Formula  Space group  System  Theory  Remark  Result
tetragonal SnO(001)/cubic Rb2PtCl6(100) interface  -  -  ML-r2SCAN+rVV10  this method failed a lab check  work of separation 0.12 J/m²
SrYAgS3  Cmcm  (010) facet  ML-DFT-r2SCAN  -  ionization energy 3.44 eV
Ba15Ca9B8Mo6  C2/m  -  ML-r2SCAN, from the Fermi surface  -  mean plasma frequency 1.45 eV
Y3U4Al8Ni21  Cmcm  -  ML-DFT-r2SCAN  -  mean linear thermal expansion at 300 K 11.1 ppm/K
RbCs2PO4  Pna21  -  ML-DFT-r2SCAN  without LO-TO splitting  highest zone-center phonon 1014 cm⁻¹
K2Pb2Ti2O7  P-3  -  ML-DFT-r2SCAN  -  electron effective mass 0.89 electron masses
ZnInON  Pmc21  -  ML-r2SCANh  -  predicted band gap 0.94 eV
a-Ni59W24La17  -  -  ML-DFT-r2SCAN  a learned potential made the glass  density 10.71 g/cm³
CdSnBr2F2  P21/c  -  ML-r2SCAN and r2SCAN+rVV10  -  electronic permittivity 3.86
rhombohedral B6P(10-11)/D03 Fe3Al(100) interface  -  -  ML-r2SCAN+rVV10  this method failed a lab check  work of separation 4.02 J/m²
CsTbS2  R-3m  -  ML-r2SCAN+rVV10 and HSE06  -  electronic permittivity 4.56
a-Ni60Mo24La16  -  -  ML-DFT-r2SCAN  a learned potential made the glass  formation energy 0.02 eV/atom
Sc3Ge2  Fddd  (010) facet  ML-DFT-PBEsol  -  work function 4.02 eV
non-crystalline Lu2O3-Ta2O5-Al2O3 (molar ratio 54:31:15)  -  -  ML-r2SCAN+rVV10  a learned potential made the glass  formation energy -3.47 eV/atom
Ti  P63/mmc  Ta at infinite dilution  ML-DFT-r2SCAN  -  heat of solution from its element 0.33 eV
film of Zn(0001) on Al2O3(100) (β-gallia type)  -  -  ML-r2SCAN+rVV10 with HSE06 band edges  -  electron barrier 2.68 eV
Zr2GaAl4Ge  C2/m  (100) facet  ML-DFT-PBEsol  -  work function 4.15 eV
Ca7Cu8NiO16  Amm2  (010) facet, from the bulk band edges  ML-DFT-HSE06  -  ionization energy 5.79 eV
Li4ZrS4  I-42m  -  ML-HSEsol  -  predicted band gap 4.06 eV
Zn2SnSe4  I-4  Mn on Sn's site  ML-r2SCAN+rVV10 with HSE06 band edges  further charges may be stable  transition level above valence band (+1/0) 0.32 eV
BiSc7Te12  C2/m  -  ML-r2SCAN and r2SCAN+rVV10  -  static dielectric constant 29.7
interface between Na and F-terminated diamond(001)  -  -  ML-r2SCAN with HSE06 band edges  this method failed a lab check  electron barrier 0.53 eV
Li2Ni2(SO4)3  C2/c  O vacancy (Vac_O) diffusion, ion charge: -2, path: the easiest  ML-r2SCAN+U on a learned potential's paths  -  migration barrier 0.93 eV
FrRb4Li4AgCl10  Immm  -  ML-r2SCAN+rVV10  -  hole mass 3.4 m_e